{"formula": "RbNaNiP2", "sg": "P21", "xc": "ML-r2SCAN", "effective mass of electrons [m₀]": 1.15}
{"formula": "monoclinic Ag2In2TeS6", "sg": "C2/m", "xc": "ML-r2SCAN", "effective mass of electrons [m₀]": 0.40}
{"formula": "tetragonal RbLi2AsSe4", "sg": "I-42m", "xc": "ML-r2SCAN+rVV10", "effective mass of electrons [m₀]": 0.55}
{"formula": "orthorhombic BiBSe3", "sg": "Pnma", "xc": "ML-r2SCAN+U", "effective mass of electrons [m₀]": 0.50}
{"formula": "rhombohedral LaGaPo2", "sg": "R-3m", "xc": "ML-r2SCAN+rVV10", "effective mass of electrons [m₀]": 0.55}
{"formula": "Sb16H12CdN2O8", "sg": "P2/c", "xc": "ML-r2SCAN+rVV10", "effective mass of electrons [m₀]": 0.59}
{"formula": "trigonal Cs2CoNaH6", "sg": "P-3m1", "xc": "ML-r2SCAN", "effective mass of electrons [m₀]": 1.08}
{"formula": "SrGa2Se4", "sg": "Fd-3m", "xc": "ML-r2SCAN", "effective mass of electrons [m₀]": 0.213}
{"formula": "Na3PdBr5", "sg": "P4/mbm", "xc": "ML-r2SCAN+rVV10", "effective mass of electrons [m₀]": 4.3}
{"formula": "Rb2HgI2Cl2", "sg": "I4/mmm", "xc": "ML-r2SCAN+rVV10", "effective mass of electrons [m₀]": 0.42}
{"formula": "orthorhombic CsBeH3", "sg": "Pmmn", "xc": "ML-r2SCAN", "effective mass of electrons [m₀]": 0.70}
{"formula": "rhombohedral Cs6NpO6", "sg": "R-3", "xc": "ML-r2SCAN", "effective mass of electrons [m₀]": 2.75}
{"formula": "K6Mn2Cu6O9", "sg": "P1", "xc": "ML-r2SCAN+U+rVV10", "effective mass of electrons [m₀]": 3.0}
{"formula": "monoclinic CsRbCa2As2", "sg": "P2", "xc": "ML-r2SCAN+rVV10", "effective mass of electrons [m₀]": 0.28}
{"formula": "MgNiTi2O6", "sg": "R3", "xc": "ML-r2SCAN+U", "effective mass of electrons [m₀]": 8.1}
{"formula": "monoclinic CsNaAlO3", "sg": "C2/c", "xc": "ML-r2SCAN+U", "effective mass of electrons [m₀]": 2.37}
{"formula": "cubic La2Ti3O9", "sg": "I23", "xc": "ML-r2SCAN", "effective mass of electrons [m₀]": 1.02}
{"formula": "orthorhombic Ac2La3Cl10F5", "sg": "Immm", "xc": "ML-r2SCAN+rVV10", "effective mass of electrons [m₀]": 19.3}
{"formula": "trigonal UZr2S6", "sg": "P-31m", "xc": "ML-r2SCAN+rVV10", "effective mass of electrons [m₀]": 5.6}
{"formula": "monoclinic Sr8Mn8O21", "sg": "Pm", "xc": "ML-r2SCAN+U", "effective mass of electrons [m₀]": 2.20}
{"formula": "Cs3Be4TlNi2F16", "sg": "P-1", "xc": "ML-r2SCAN+rVV10", "effective mass of electrons [m₀]": 28}
{"formula": "orthorhombic La2Al2GeS8", "sg": "Cmc21", "xc": "ML-r2SCAN+rVV10, without spin-orbit coupling, over all directions", "effective mass of electrons [m₀]": 1.13}
{"formula": "La2TeS2", "sg": "Immm", "case": "carriers: electrons", "xc": "ML-HSE06 with spin-orbit coupling where it matters, over all directions", "effective mass of electrons [m₀]": 0.62}
{"formula": "orthorhombic AgHf2F9", "sg": "Pnma", "xc": "ML-r2SCAN", "effective mass of electrons [m₀]": 0.77}
{"formula": "tetragonal K3Dy(O2)4", "sg": "I-42m", "xc": "ML-r2SCAN", "effective mass of electrons [m₀]": 1.91}
{"formula": "zinc-blende muriate of potash", "xc": "ML-r2SCAN+rVV10", "effective mass of electrons [m₀]": 0.47}
{"formula": "orthorhombic SrGeSe2", "sg": "Pnma", "case": "carriers: electrons", "xc": "ML-HSE06 with spin-orbit coupling where it matters, over all directions", "effective mass of electrons [m₀]": 0.43}
{"formula": "tetragonal LaY(SbO4)2", "sg": "I-4", "xc": "ML-r2SCAN", "effective mass of electrons [m₀]": 0.47}
{"formula": "monoclinic NpGe2F8", "sg": "C2/m", "xc": "ML-r2SCAN+rVV10", "effective mass of electrons [m₀]": 31}
{"formula": "HgTlBr4", "sg": "P21/c", "xc": "ML-r2SCAN+rVV10", "effective mass of electrons [m₀]": 1.32}
{"formula": "C9H10NO9Tb", "sg": "P-1", "xc": "ML-HSE06 with spin-orbit coupling where it matters, over all directions", "effective mass of electrons [m₀]": 6.2}
{"formula": "S18Rb14F2N2Si", "sg": "P-1", "xc": "ML-r2SCAN+rVV10", "effective mass of electrons [m₀]": 7.3}